According to ML-r²SCAN, In2NbPd9 (P4/mmm) has a ratio of absorption cross-section to particle volume for a small sphere suspended in water at wavelengths of 700 to 1350 nm of 2.53 μm²/μm³.
At the ML-r2SCAN+rVV10 level, Y6Ge2Bi3Se (C2/m) shows a ratio of absorption cross-section to particle volume for a small sphere suspended in water at wavelengths of 700 to 1350 nm of 7.17 μm²/μm³.
At the ML-r²SCAN level, Cr6InGe (P4/mmm) shows a ratio of absorption cross-section to particle volume for a small sphere suspended in water at wavelengths of 700 to 1350 nm of 4.16 μm²/μm³.
At the ML-r²SCAN level, CrMnRuSb (F-43m) shows a ratio of absorption cross-section to particle volume for a small sphere suspended in water at wavelengths of 700 to 1350 nm of 4.20 μm²/μm³.
At the ML-r²SCAN level, BaCa2As6 (P4/nmm) shows a ratio of absorption cross-section to particle volume for a small sphere suspended in water at wavelengths of 700 to 1350 nm of 6.37 μm²/μm³.
At the ML-r²SCAN level, Nb2Au2Mg (R3) shows a ratio of absorption cross-section to particle volume for a small sphere suspended in water at wavelengths of 700 to 1350 nm of 4.12 μm²/μm³.
At the ML-r²SCAN level, CaScO3 (Pm-3m) shows a ratio of absorption cross-section to particle volume for a small sphere suspended in water at wavelengths of 700 to 1350 nm of 28.1 μm²/μm³.
According to ML-r²SCAN, TbIrAsO (P4/nmm) has a ratio of absorption cross-section to particle volume for a small sphere suspended in water at wavelengths of 700 to 1350 nm of 6.93 μm²/μm³.
According to ML-r²SCAN, Zn2AuN (Cmcm) has a ratio of absorption cross-section to particle volume for a small sphere suspended in water at wavelengths of 700 to 1350 nm of 5.52 μm²/μm³.
At the ML-r²SCAN level, SrRu2Si2 (P-1) shows a ratio of absorption cross-section to particle volume for a small sphere suspended in water at wavelengths of 700 to 1350 nm of 6.66 μm²/μm³.
At the ML-r²SCAN level, La4Pd2Zn3 (C2/m) shows a ratio of absorption cross-section to particle volume for a small sphere suspended in water at wavelengths of 700 to 1350 nm of 4.73 μm²/μm³.
According to ML-r²SCAN, Ca3Co2Ir7 (R-3m) has a ratio of absorption cross-section to particle volume for a small sphere suspended in water at wavelengths of 700 to 1350 nm of 2.99 μm²/μm³.
At the ML-r²SCAN level, Sc3Pd12Sn (P4/mmm) shows a ratio of absorption cross-section to particle volume for a small sphere suspended in water at wavelengths of 700 to 1350 nm of 5.07 μm²/μm³.
At the ML-r²SCAN level, YPd2Ni (P63/mmc) shows a ratio of absorption cross-section to particle volume for a small sphere suspended in water at wavelengths of 700 to 1350 nm of 5.29 μm²/μm³.
At the ML-r²SCAN level, Ni5Pd3 (Cmmm) shows a ratio of absorption cross-section to particle volume for a small sphere suspended in water at wavelengths of 700 to 1350 nm of 3.16 μm²/μm³.
At the ML-r²SCAN level, NiRu4Ga5 (P4/mmm) shows a ratio of absorption cross-section to particle volume for a small sphere suspended in water at wavelengths of 700 to 1350 nm of 8.8 μm²/μm³.
According to ML-r²SCAN, CaIr2Sn2 (P4/nmm) has a ratio of absorption cross-section to particle volume for a small sphere suspended in water at wavelengths of 700 to 1350 nm of 5.29 μm²/μm³.
At the ML-r²SCAN level, Y6CoIn2 (Imm2) shows a ratio of absorption cross-section to particle volume for a small sphere suspended in water at wavelengths of 700 to 1350 nm of 6.18 μm²/μm³.
At the ML-r2SCAN+rVV10 level, Y4BiS2 (Cmcm) shows a ratio of absorption cross-section to particle volume for a small sphere suspended in water at wavelengths of 700 to 1350 nm of 8.22 μm²/μm³.
According to ML-r²SCAN, La2PdCuV4 (Amm2) has a ratio of absorption cross-section to particle volume for a small sphere suspended in water at wavelengths of 700 to 1350 nm of 4.20 μm²/μm³.
At the ML-r²SCAN level, Hf2Rh3Zn (P6_3/mmc) shows a ratio of absorption cross-section to particle volume for a small sphere suspended in water at wavelengths of 700 to 1350 nm of 4.08 μm²/μm³.
At the ML-r²SCAN level, Sc5CoCu4 (P4/mmm) shows a ratio of absorption cross-section to particle volume for a small sphere suspended in water at wavelengths of 700 to 1350 nm of 9.5 μm²/μm³.
According to ML-r²SCAN, WV12Zn3 (P4/mmm) has a ratio of absorption cross-section to particle volume for a small sphere suspended in water at wavelengths of 700 to 1350 nm of 3.75 μm²/μm³.
According to ML-r²SCAN, Sr2Cu5Ge2 (P4/mmm) has a ratio of absorption cross-section to particle volume for a small sphere suspended in water at wavelengths of 700 to 1350 nm of 6.82 μm²/μm³.